ML estimates for known or invented materials (not simulated directly)

C16H8I2N2O2 in P2_1/c was studied in ML-r²SCAN+rVV10, where its average electron effective mass equals 4.7 mₑ.
A (101)-oriented surface of CsTa(PO4)2 in C2/m (from the bulk band edges) was studied in ML-HSE06, where its ionization potential equals 8.91 eV.
Within ML-r2SCAN, Ca6ScZn8Co2Rh8 in I4/mmm is found to have an E_form of -0.43 eV per atom.
Within ML-r²SCAN+rVV10 with HSE06 band edges, AuAl2(111)/PtTe2 monolayer (remark: this method failed a lab check) is found to have an n-type barrier height of 0.79 eV.
A (001)-oriented surface of Sr2NiO4 in P2_1/c was studied in ML-r²SCAN+U, where its surface energy per unit area equals 0.75 J/m^2.
A (011)-oriented surface of Nb3NiN3 in Cmcm was studied in ML-RPBE, where its energy of adsorption of OH (GGA-RPBE) equals -1.40 eV.
the ZnS0.4375Se0.5625/AlAs0.5625Sb0.4375 interface (substrate: GaAs(001)) was studied in ML-HSE06 + SOC (remark: this method failed a lab check), where its valence-band edge of ZnS0.4375Se0.5625 above that of AlAs0.5625Sb0.4375 equals -1.40 eV.
AgCdAlSe3 in Cm was studied in ML-HSE06, where its estimated bandgap energy equals 1.36 eV.
Within ML-r²SCAN+rVV10, melt-quenched amorphous Hf0.34As0.19Te0.47 (remark: a learned potential made the glass) is found to have a material density of 7.93 g/cm³.
Mo(110)/ZrS2 monolayer was studied in ML-r²SCAN+rVV10 with HSE06 band edges (remark: this method failed a lab check), where its n-type barrier height equals 0.55 eV.
Within ML-HSE06 + SOC, InAs/In0.125Al0.875As0.125Sb0.875 on GaSb(001) (remark: this method failed a lab check) is found to have a conduction-band edge of In0.125Al0.875As0.125Sb0.875 above that of InAs of 1.40 eV.
The Sr–Ga antisite pair in Sr2Ga5CuSn6 in Amm2 (charge: 0) was studied in ML-r2SCAN, where its formation energy of a pair of neighbouring anti-site defects equals 1.64 eV.
Na2Ni5O10 in C2/m was studied in ML-r²SCAN+U, where its average electron effective mass equals 2.72 mₑ.
Within ML-HSE06, TlUF6 in Fm-3m is found to have an estimated bandgap energy of 4.16 eV.
Within ML-HSE06, Zn2SbAsTe2 in P2_1 is found to have an estimated bandgap energy of 1.39 eV.
Within ML-r2SCAN, a (11-26)-oriented surface of La3In2 in R-3 is found to have a surface energy per unit area of 0.82 J/m^2.
Sc4P2S3 in P-3m1 was studied in ML-evGW0, where its estimated bandgap energy equals 1.42 eV.
NaTlCaF4 in I4mm was studied in ML-r2SCAN, where its average electron effective mass equals 0.74 mₑ.
Within ML-r2SCAN, Tb4BeS3 in P-3m1 is found to have a bulk elastic modulus of 84 GPa.
Li(100) [Im-3m] on Zn2V2O7(111) [C2/m] was studied in ML-r²SCAN+rVV10 (remark: this method failed a lab check), where its work of separation (WoS) equals 2.59 J/m^2.
Within ML-HSE06, Rh5CuIn6 in Pmmn is found to have an estimated bandgap energy of 0.00 eV.
A (001)-oriented surface of BaCu2In in Pmmn was studied in ML-r2SCAN, where its surface energy per unit area equals 0.51 J/m^2.
A dilute Pb solute in Mn in P63/mmc was studied in ML-r2SCAN, where its heat of solution with respect to the pure elemental solute equals 0.72 eV.
Within ML-r²SCAN+rVV10, C28H30MnOs4O8 in P-1 is found to have an average electron effective mass of 11.4 mₑ.
Nb4TcGe3 in I4/mcm was studied in ML-r²SCAN, quasi-harmonic to first order, where its mean linear thermal expansion coefficient at 300 K from r2SCAN equals 8.1 ppm/K.
Within ML-r2SCAN, a (10-10)-oriented surface of RhIrPdPt in R3m is found to have a surface energy per unit area of 2.22 J/m^2.
Within ML-r2SCAN, the (110) surface of NiTaSi2 in I-42d is found to have a surface energy per unit area of 1.91 J/m^2.
Within ML-HSE06+D3, Ba2CuGaO3Se in P4/nmm is found to have an E_form of -2.08 eV per atom.
Within ML-r²SCAN+rVV10, a-Al0.58Mo0.42 (ρ = 2.854 g/cm³) (remark: a learned potential made the glass) is found to have an energy of formation from the elements of 0.14 eV per atom.
Within an ML model of the study of adsorption in HSE06 (starting from r²SCAN+rVV10's structures), a (001)-oriented surface of InMo3Si in Cmcm is found to have an energy of oxygen adsorption with the Heyd–Scuseria–Ernzerhof (HSE06) functional of -0.94 eV.
Within ML-r²SCAN with HSE06 band edges, the point defect Ir_Ta in SnTa2O6 in C2/c (remark: further charges may be stable) is found to have a trap level E_t − E_v (−1/0) of 0.68 eV.
A (010)-oriented surface of In2Bi3Mo2Rh5S3O30 in P2/c (from the bulk band edges) was studied in ML-r²SCAN+U, where its ionization potential equals 6.42 eV.